# Output of a DFT surrogate for possibly hypothetical materials

C6 Co1 I3 K1 N6 (P312); ML-r²SCAN; elastic constant (C11) 30 GPa
Al1 Zn2 Zr1 (Fm-3m); ML-r²SCAN; elastic constant (C11) 157 GPa
PdCu2Sb2 (R-3m); ML-r²SCAN; elastic constant (C11) 139 GPa
Ge2 Pt1 Sr2 (C2/m); ML-r²SCAN; elastic constant (C11) 84 GPa
Co14 Ni29 Pd1 Sr6 Zn7 (R3); ML-r²SCAN; elastic constant (C11) 209 GPa
Nb2Ga2GeSi (Cmcm); ML-r²SCAN; elastic constant (C11) 269 GPa
As10 Ca3 Mg12 N5 (C2); ML-r²SCAN; elastic constant (C11) 116 GPa
Ni4 Sb1 Si3 (Pmm2); ML-r²SCAN; elastic constant (C11) 234 GPa
La2MnGa4Si2Mo4Ir4 (Pmmn); ML-r²SCAN; elastic constant (C11) 273 GPa
Gd1 Ge2 Mn2 (I4/mmm); ML-r²SCAN; elastic constant (C11) 156 GPa
Ga2 Pd1 Rh1 Y1 (I-4m2); ML-r²SCAN; elastic constant (C11) 170 GPa
As2 B1 Hf2 Si1 Zr2 (P6_3mc); ML-r²SCAN; elastic constant (C11) 249 GPa
DyInCd (P-62m); ML-r²SCAN; elastic constant (C11) 113 GPa
Cd1 Eu1 Si1 (P6_3/mmc); ML-r²SCAN; elastic constant (C11) 128 GPa
Ce1 Pt3 (Pm-3m); ML-r²SCAN; elastic constant (C11) 262 GPa
Ca3 Mn1 O4 (I-42m); ML-r2SCAN+U; elastic constant (C11) 138 GPa
In1 La1 N1 Pt1 (P4/nmm); ML-r²SCAN; elastic constant (C11) 147 GPa
tantalum trisulphide (P2_1/m); ML-r2SCAN+rVV10; elastic constant (C11) 121 GPa
Ba4 Cu1 In3 (P4/mmm); ML-r²SCAN; elastic constant (C11) 41 GPa
C2 Co2 Sr1 (I4/mcm); ML-r²SCAN; elastic constant (C11) 324 GPa
Br8 Ce7 Gd1 O8 (P4/nmm); ML-r2SCAN+U; elastic constant (C11) 119 GPa
HfNbAs2 (P-3m1); ML-r²SCAN; elastic constant (C11) 210 GPa
Cr1 La1 O8 P2 (Cc); ML-PBEsol+U; elastic constant (C11) 183 GPa
C1 Sc1 Zr2 (R-3m); ML-r²SCAN; elastic constant (C11) 232 GPa